According to ML-r2SCAN+U and HSE06, monoclinic LaMgMnSnO6 (#7) has a largest clamped film e31f of 1.14 C/m².
According to ML-r²SCAN, trigonal barium borophosphate (#152) has a largest clamped film e31f of 0.257 C/m².
At the ML-r²SCAN level, monoclinic ordered OsAs0.5P1.5 (#6) shows a largest clamped film e31f of 0.103 C/m².
At the ML-r2SCAN and HSE06 level, B3Lu13O24 (P1) shows a largest clamped film e31f of 0.43 C/m².
At the ML-r2SCAN+rVV10 and HSE06 level, rhombohedral ZnMnTeS (#160) shows a largest clamped film e31f of 0.101 C/m².
At the ML-r²SCAN level, trigonal SrZn4Se5 (#156) shows a largest clamped film e31f of 0.187 C/m².
At the ML-r2SCAN and HSE06 level, NdGd2Y13O24 (Pna21) shows a largest clamped film e31f of 0.0325 C/m².
According to ML-r2SCAN+rVV10 and r2SCAN, tetragonal ZnSc2Se4 (#82) has a largest clamped film e31f of 0.161 C/m².
According to ML-r²SCAN, KSr3AlSb4P2 (C2) has a largest clamped film e31f of 0.160 C/m².
According to ML-r²SCAN, BaCa3Si2 (Pmc21) has a largest clamped film e31f of 0.323 C/m².
At the ML-r²SCAN level, orthorhombic CuCdB4O8 (#44) shows a largest clamped film e31f of 0.79 C/m².
At the ML-r2SCAN and PBEsol+U level, CdInPS (P3m1) shows a largest clamped film e31f of 0.260 C/m².
According to ML-r²SCAN, tetragonal SnSrCu2Se2F2 (#99) has a largest clamped film e31f of 0.37 C/m².
At the ML-r²SCAN level, LaY3Pr4O12 (Pm) shows a largest clamped film e31f of 0.313 C/m².
According to ML-r2SCAN+rVV10 and r2SCAN, monoclinic Hf3Ga6SnGe3Se11 (#8) has a largest clamped film e31f of 0.357 C/m².
According to ML-r2SCAN+U and HSE06, monoclinic TiV3CrGaO13 (#7) has a largest clamped film e31f of 0.61 C/m².
At the ML-r²SCAN level, orthorhombic Na11Ca11Lu3As2P12 (#33) shows a largest clamped film e31f of 0.214 C/m².
According to ML-r²SCAN, cubic NaLiMg2P2 (#216) has a largest clamped film e31f of 0.100 C/m².
At the ML-r²SCAN level, Cu2ZnSiTe2Se2 (Fmm2) shows a largest clamped film e31f of 0.081 C/m².
According to ML-r²SCAN, tetragonal ordered Mg0.25Cd0.75Se (#121) has a largest clamped film e31f of 0.244 C/m².
At the ML-r²SCAN level, tetragonal Cu2GaAlS4 (#82) shows a largest clamped film e31f of 0.120 C/m².
According to ML-r2SCAN+rVV10 and r2SCAN, tetragonal Mg4MnTe5 (#82) has a largest clamped film e31f of 0.123 C/m².
At the ML-r²SCAN level, hexagonal LiMg4SbO7 (#186) shows a largest clamped film e31f of 0.40 C/m².
According to ML-r²SCAN, Ba3Al3SbSi2O14 (P321) has a largest clamped film e31f of 0.60 C/m².